Surrogate-model predictions

At the ML-DFT-HSE06 level, Lu at the Si position paired with Sc at the Si position in 4H-silicon carbide shows a binding energy of the complex (positive means attraction) for E_F at midgap of -0.47 eV.
According to ML-estimated DFT-HSE06, a vacancy of Zr next to interstitial vanadium (V, which isn't a vacancy) in monoclinic ZrO2 (P21/c) has a binding energy of the complex (positive means attraction) for V(Zr)⁴⁻ + vanadiumᵢ¹⁺ -> (V(Zr)-vanadiumᵢ)³⁻ of 2.78 eV.
According to ML-DFT-HSE06, a F interstitial paired with a H interstitial in C (carbon) (Fd3̄m) has a binding energy of the complex (positive means attraction) for E_F at the VBM of 2.63 eV.
According to estimated DFT-HSE06, W at the In position paired with Zr at the Ga position in InGaZnO₄ (IGZO) (P2/m) (an ordered alloy) has a binding energy of the complex (positive means attraction) for W(In)¹⁺ + Zr(Ga)¹⁺ -> (W(In)-Zr(Ga))²⁺ of -0.14 eV.
According to estimated DFT-HSE06, Nb on In's site next to Si on O's site in bixbyite In2O3 (Ia-3) has a binding energy of the complex (positive means attraction) for Nb(In)²⁺ + Si(O)⁰ -> (Nb(In)-Si(O))²⁺ of 0.69 eV.
At the estimated DFT-HSE06 level, Li at the Hf position paired with Si at the Hf position in monoclinic hafnia shows a binding energy of the complex (positive means attraction) for Li(Hf)¹⁻ + Si(Hf)⁰ -> (Li(Hf)-Si(Hf))¹⁻ of 1.26 eV.
According to estimated DFT-HSE06, Ga at the O position paired with Si at the Ti position in anatase (titanium dioxide) has a binding energy of the complex (positive means attraction) for neutral pair from neutral constituents of 0.82 eV.
At the ML-estimated DFT-HSE06 level, a vacancy on the N sublattice paired with an O interstitial in GaN (gallium nitride) shows a binding energy of the complex (positive means attraction) for V(N)¹⁺ + Oᵢ⁰ -> (V(N)-Oᵢ)¹⁺ of 1.78 eV.
According to estimated DFT-HSE06, a Cu interstitial paired with a H interstitial in cubic scandia (Ia3̄) has a binding energy of the complex (positive means attraction) for Cuᵢ³⁺ + Hᵢ¹⁺ -> (Cuᵢ-Hᵢ)⁴⁺ of -0.68 eV.
At the ML-estimated DFT-HSE06 level, Sc at the Ga position paired with Zn at the Ga position in β-gallium(III) oxide (C2/m) shows a binding energy of the complex (positive means attraction) for Sc(Ga)⁰ + Zn(Ga)⁰ -> (Sc(Ga)-Zn(Ga))⁰ of 0.06 eV.
At the ML-DFT-HSE06 level, a substitutional Ag impurity paired with a N interstitial in Si (silicon) shows a binding energy of the complex (positive means attraction) for neutral pair from neutral constituents of 1.45 eV.
At the ML-estimated DFT-HSE06 level, C at the Al position paired with a F interstitial in sapphire (aluminum oxide) shows a binding energy of the complex (positive means attraction) for neutral pair from neutral constituents of 4.78 eV.